Se₇₉Ge₁₃Sb₈ glass / ML-r²SCAN+D3 (remark: a learned potential made the glass) / estimated band gap (tail states excluded): 1.6 eV